Estimated by a model fitted to DFT

hexagonal Pr(0001) grown on rhombohedral Bi₄Se₃(0001); surrogate r²SCAN+rVV10; work of separation 2.14 J/m²
P63/mmc Ta4AlC3(0001) on P4/nmm WO3(001); surrogate r²SCAN+rVV10 (remark: this method failed a lab check: work of separation); work of separation 2.32 J/m²
Ir(001)–MoN(0001) (δ-MoN structure) interface; surrogate r²SCAN+rVV10 (remark: this method has passed no lab check, and failed one on pairs that react); work of separation 3.97 J/m²
cubic C(111) grown on tetragonal ZnCN₂(110); surrogate r²SCAN+rVV10; work of separation 1.64 J/m²
TaN(101̄0) [P6̄m2] grown on cubic MgAu(100); surrogate r²SCAN+rVV10; work of separation 2.22 J/m²
trigonal La₂O₃(0001) grown on tetragonal AgAlSe₂(101); surrogate r²SCAN+rVV10; work of separation 1.15 J/m²
Pm-3m ErMg(110) on I4/mcm Mo5Si3(101); surrogate r²SCAN+rVV10; work of separation 3.18 J/m²
cubic Au(100) grown on tetragonal Pt₂Si(101); surrogate r²SCAN+rVV10; work of separation 2.4 J/m²
tetragonal TaAs(103) grown on orthorhombic Ti₆Ge₅(010); surrogate r²SCAN+rVV10; work of separation 2.54 J/m²
cubic NdZn(100) grown on hexagonal Zr₅Al₃C(101̄0); surrogate r²SCAN+rVV10; work of separation 2.62 J/m²
tetragonal GdVO₄(110) grown on rhombohedral LiRhO₂(0001); surrogate r²SCAN+rVV10; work of separation 0.75 J/m²
orthorhombic GaO₂H(100) grown on orthorhombic PbCl₂(100); surrogate r²SCAN+rVV10; work of separation 0.43 J/m²
Fm-3m Ir(100) on Pm-3n Nb3Te(110); surrogate r²SCAN+rVV10; work of separation 6.18 J/m²
cubic Si(100) grown on tetragonal Na₂HgO₂(001); surrogate r²SCAN+rVV10; work of separation 0.32 J/m²
cubic SrMg(111) grown on hexagonal YSi₂(101̄1); surrogate r²SCAN+rVV10; work of separation 1.53 J/m²
Fm-3m ZrB12(111) on R-3c LaAlO3(0001); surrogate r²SCAN+rVV10 (remark: this method failed a lab check: work of separation); work of separation 1.15 J/m²
Tl(0001) on HfSi2(111) (C49 structure); surrogate r²SCAN+rVV10 (remark: this method has passed no lab check, and failed one on pairs that react); work of separation 1.24 J/m²
TaN(101̄0) [P6̄m2] grown on cubic CoAl₂O₄(100); surrogate r²SCAN+rVV10 (remark: this method failed a lab check: work of separation); work of separation 1.77 J/m²
hexagonal YCu₅(0001) grown on orthorhombic Cu₃Al(100); surrogate r²SCAN+rVV10; work of separation 3.25 J/m²
TiSi₂(111) [Fddd] grown on cubic Ca(110); surrogate r²SCAN+rVV10; work of separation 2.1 J/m²
orthorhombic BaAg₂(112) grown on cubic Ag(100); surrogate r²SCAN+rVV10; work of separation 1.67 J/m²
tetragonal Hf₂Si(101) grown on tetragonal NbRu(101); surrogate r²SCAN+rVV10; work of separation 4.28 J/m²
cubic FeNi₃(110) grown on TaN(101̄0) [P6̄2m]; surrogate r²SCAN+rVV10; work of separation 4.01 J/m²
trigonal MgI₂(0001) grown on orthorhombic Cu₂MgSiS₄(010); surrogate r²SCAN+rVV10; work of separation 0.21 J/m²